# Surrogate-model predictions

Task: estimate the ML-r2SCAN result for ZnInRh3S2 (space group Amm2).
Answer: shear elastic modulus 49 GPa

Task: estimate the ML-r2SCAN result for Mg4Sc4Al6CoPd6 (space group P3m1).
Answer: shear elastic modulus 40.1 GPa